All results below come from a machine-learned surrogate that estimates what the named method would give; none is a calculation or measurement. Some random noise has been added.

Estimated HSE06 hybrid DFT predicts the interstitial trapping energy (energy before capture minus energy after, neutral charge states throughout) for an interstitial B atom attached to the SeV complex in silicon to be 5.9 eV.
Question: For F on O's site next to interstitial Sc in hexagonal La2O3 (P-3m1), what is the pair binding energy for neutral pair from neutral constituents (energy released on pairing) in estimated HSE06 hybrid DFT? Answer: 0.1 eV.
Next is interstitial Mn trapped by a complex of one vacancy and one Ga on adjoining lattice sites in diamond-cubic Ge, where estimated HSE06 hybrid DFT puts the interstitial trapping energy (energy before capture minus energy after, neutral charge states throughout) at about 3.6 eV.
The binding energy (positive if they attract) (between neutral defects) for a zirconium–tantalum defect pair (Zr_{Si}–Ta_{i}) in zinc-blende GeSi (alloy in an ordered configuration), according to estimated HSE06 hybrid DFT, is about 1.31 eV.
Note on Cl on Ge's site next to Na on Ge's site in diamond-cubic Ge (Fd-3m): association energy (neutral pair from neutral constituents, positive if bound) with estimated HSE06 hybrid DFT is about 3.0 eV.
For a system consisting of tantalum disilicide (0001) covered first with O impurities at 9.3e14 cm⁻² and then with copper(001) (remark: not checked against measurements), the estimated r2SCAN meta-GGA separation energy per unit area (after relaxation, impurity kept on the side that minimizes the energy) is about 1.0 J/m².
For gold(111) on ceria(110) with H at 7.2 atoms per nm² between them (remark: this method failed a lab check: a work of adhesion's change between two substrates), the relaxed work of separation (cost per unit area of detaching the film, with the impurity on the more favourable face) expected from estimated r2SCAN+rVV10 is 1.0 J/m².
If estimated HSE06 hybrid DFT is used for In replacing Sn complexed with interstitial Hf in rutile SnO2 (No. 136), the resulting binding energy of the complex (energy released on pairing) for neutral pair from neutral constituents is 3.9 eV.
In estimated r2SCAN meta-GGA, the segregation energy (energy change on moving the dopant from inside the semiconductor to its most stable interface site) associated with the Pd interstitial at the tungsten/germanium(110) interface (remark: an idealized interface) is about -1.7 eV.
The estimated HSE06 hybrid DFT result for the neutral-pair binding energy of an adsorbed Cr atom immediately neighbouring one F atom adsorbed on the sheet in 1L-MoS2 is 4.7 eV.
According to estimated HSE06 hybrid DFT, the complex binding energy (isolated defects minus complex) for neutral pair from neutral constituents for a Ni–Se defect pair (Ni_Ge–Se_O) in tetragonal germanium(IV) oxide equals 1.6 eV.
In estimated r2SCAN meta-GGA, the segregation energy (best interface site versus semiconductor bulk, negative values favour pile-up) associated with the Ag3Sb (relaxed from COD 1510041)/silicon(111) heterointerface hosting interstitial Al (remark: an idealized interface) is -2.61 eV.
The predicted binding energy of the added interstitial for a vacant site bordered by one Ge in substitutional positions in Si after capturing an interstitial Li atom (remark: all defects neutral), using estimated HSE06 hybrid DFT, is about 1.37 eV.
Checked the estimated HSE06 hybrid DFT binding energy (positive if they attract) (between neutral defects) for the Fe$_{\mathrm{Si}}$-Pd$_{\mathrm{Si}}$ associate in zinc-blende Si$_{0.5}$Ge$_{0.5}$ (chemically ordered alloy) and got 0.46 eV.
Evaluating the E_bind (neutral pair from neutral constituents, positive if bound) for the chromium-phosphorus pair (Cr_Ge–P_Ge) in zincblende Si0.5Ge0.5 (long-range-ordered alloy) with estimated HSE06 hybrid DFT gives about 1.5 eV.
Note on a $\mathrm{Br_{O}}$-$\mathrm{Mn_{i}}$ pair in tetragonal germanium dioxide: binding energy E$_b$ (neutral pair from neutral constituents, energy cost of separating the pair) with estimated HSE06 hybrid DFT is -0.54 eV.
In this work, the relaxed adhesion energy (work per area to split the interface, minimized over which surface keeps the impurity) for a layer of chromium(110) on a substrate of yttrium monosilicide (111) with C at a coverage of 1/2 ML sandwiched between them (remark: not checked against measurements) at the estimated r2SCAN meta-GGA level is 2.70 J/m².
Next is the fluorine-yttrium pair (F_As–Y_Ga) in cubic GaAs, where estimated HSE06 hybrid DFT puts the binding energy (positive if they attract) (between neutral defects) at 1.4 eV.
